{"compound": "P6222 TaGe2(0001) on top of R-3m RbHoO2(0001)", "method": "ML-r2SCAN+rVV10 with HSE06 band edges", "remark": "this method failed a lab check; 4f levels left out", "ΦBn [eV]": 4.39}
{"compound": "P63/mmc Pt2B(0001) on R-3m B(10-11)", "method": "ML-r2SCAN+rVV10 with HSE06 band edges", "remark": "this method failed a lab check", "ΦBn [eV]": 1.80}
{"compound": "Fd-3m ZrW2(100) on top of Immm LiC(112)", "method": "ML-r2SCAN+rVV10 with HSE06 band edges", "remark": "this method failed a lab check", "ΦBn [eV]": 0.75}
{"compound": "R-3m LiPb(10-11) on top of P-4m2 InGaAs2(112) [zincblende (110)]", "method": "ML-r2SCAN+rVV10 with HSE06 band edges", "remark": "this method failed a lab check", "ΦBn [eV]": -0.02}
{"compound": "Fm-3m Ag(100) on Pnma SrZnO2(101)", "method": "ML-r2SCAN+rVV10 with HSE06 band edges", "remark": "this method failed a lab check", "ΦBn [eV]": 1.74}
{"compound": "P-3m1 Co2AlSi2(01-11) on top of Fm-3m K2O(111), coincidence cell 2", "method": "ML-r2SCAN+rVV10 with HSE06 band edges", "remark": "this method failed a lab check", "ΦBn [eV]": 2.53}
{"compound": "Fm-3m Ir(100) on top of R-3m Sr3V2O8(0001)", "method": "ML-r2SCAN+rVV10 with HSE06 band edges", "remark": "this method failed a lab check", "ΦBn [eV]": 1.51}
{"compound": "R-3m PdCoO2(01-12) on top of P-43m Cu3VS4(100)", "method": "ML-r2SCAN+rVV10 with HSE06 band edges", "remark": "this method failed a lab check", "ΦBn [eV]": 1.02}
{"compound": "P-6m2 WC(10-11) on Cmcm Al2TiO5(011)", "method": "ML-r2SCAN+rVV10 with HSE06 band edges", "remark": "this method failed a lab check", "ΦBn [eV]": 0.66}
{"compound": "Fd-3m NdPt2(110) on Cmc21 Rb2S3(010)", "method": "ML-r2SCAN+rVV10 with HSE06 band edges", "remark": "this method failed a lab check; 4f levels left out", "ΦBn [eV]": 0.54}
{"compound": "Pmmn Cu3Al(100) on top of Ibam SiS2(010)", "method": "ML-r2SCAN+rVV10 with HSE06 band edges", "remark": "this method failed a lab check", "ΦBn [eV]": 1.14}
{"compound": "Pnma HfSi(110) on top of I4/mmm SnF4(001)", "method": "ML-r2SCAN+rVV10 with HSE06 band edges", "remark": "this method failed a lab check", "ΦBn [eV]": 0.05}